## silver cadmium chloride Ag5CdCl12 (space group P-1), temperature: 300
ML-r²SCAN+rVV10 results
Tr(κ_L)/3 of the isotopically pure material at 300 K (BTE, r2SCAN functional): 0.84 W/(m K)

## magnesium titanium nitride Mg2Ti5N8 (space group Cc)
ML-r2SCAN results
Tr(κ_L)/3 of the isotopically pure material at 300 K (BTE, r2SCAN functional): 4.9 W/(m K)